# Values estimated by a neural network for known or invented materials (not first-principles results)

1. Mo₅VW₆ (space group Immm): ML-r²SCAN formation energy -0.04 eV per atom
2. O₃TiY (space group P2₁): ML-r2SCAN+U estimated band gap 1.25 eV
3. Na₅Se₅U (space group C2/m), (101) facet, from the bulk band edges: ML-HSE ionization potential 5.06 eV
4. sodium antimonite (NaSbO₂) (space group P2₁): ML-HSE electronic permittivity 3.60
5. melt-quenched amorphous molybdenum-yttrium-strontium (66 at.% Mo, 21 at.% Y and 13 at.% Sr): ML-r²SCAN (remark: a learned potential made the glass; the modulus is about 15% above a fully relaxed glass's) Young's modulus 59 GPa
6. AlNiS₅Tl₂ (space group Pm), (011) facet: ML-r2SCAN+rVV10 surface energy 0.36 J/m²
7. Mg₄O₅Sn (space group I4/mmm): ML-r2SCAN+rVV10 bulk modulus 135 GPa
8. stack with a mixed oxide of dysprosium (75%) and thulium (25%) between amorphous SiO₂ and amorphous HfO₂: ML-r²SCAN (remark: a learned potential made the glass; this method failed a lab check; the HfO2 is largely crystalline) threshold shift -0.350 V
9. BaGa₂Sn₆ (space group P4/mmm): ML-r²SCAN shear modulus 13.0 GPa
10. Mg2ZnP2 (space group P-4m2), (100) surface: ML-r²SCAN ionization potential 4.73 eV
11. SnZr3N2 (space group P63/mmc), (10-10) surface: an ML model of the study of adsorption in HSE06+D4 (starting from r2SCAN's structures) adsorption energy of CO by HSE06+D4 -1.55 eV
12. Ag₄Au₃Ge (space group Immm), (011) facet: an ML model of the study of adsorption in HSE06+D4 (starting from r2SCAN+rVV10's structures) adsorption energy of H2O by HSE06+D4 -0.34 eV
13. Ti₃C₂Cl₂/1L ZrSe₃ contact: ML-r2SCAN+rVV10 unrelaxed work of separation 0.29 J/m²
14. film of Mg(0001) on hexagonal GaN(10-10), coincidence cell 2: ML-r2SCAN+rVV10 with HSE06 band edges (remark: this method failed a lab check) electron barrier 1.19 eV
15. film of VNi₃(001) on Si₂CN₄(100): ML-r2SCAN+rVV10 with HSE06 band edges (remark: this method failed a lab check) electron barrier 2.92 eV
16. magnesium manganese silicate (MgMnSiO₄) (space group Pnma): ML-r2SCAN+U and HSE06 electronic permittivity 2.93